Q: What does ML-DD-RSH-CAM give for a Be interstitial (Be_i) in Rb2BeCl4 in Pnma (remark: further charges may be stable)?
A: The trap level Et − Ev (1+/0) is 6.2 eV.

Task: estimate the ML-DFT-HSE06 result for an As atom occupying a Si lattice site (As_Si) in SrCaSi in Pnma (remark: further charges may be stable).
Answer: trap level Et − Ev (1+/0) 0.9 eV

Q: What does ML-DFT-r2SCAN give for a neutral N-site vacancy (V_N) in KB4Ir2N3 in Amm2 (N-rich)?
A: The defect formation energy is 6.1 eV.

Task: estimate the ML-r²SCAN with HSE06 band edges result for VCoSi on AlGaN2(10-10) (remark: this method failed a lab check).
Answer: n-SBH 1.7 eV

Task: estimate the ML-DFT-r2SCAN result for amorphous Si61B19Al12Hf8 oxide (remark: a learned potential made the glass).
Answer: static k value 4.6

Task: estimate the ML-DFT-HSE06 result for Bi2VSe4 in C2/m.
Answer: predicted energy band gap 1.2 eV

Task: estimate the ML-DFT-r2SCAN result for Na5Mg4Be6Pt15 in P4_2/mmc.
Answer: plasma frequency ωp 4.6 eV

Task: estimate the ML-r²SCAN+rVV10 result for Cr2AlC(0001) deposited on LaSF(001) (remark: this method failed a lab check).
Answer: work of separation 2.3 J/m^2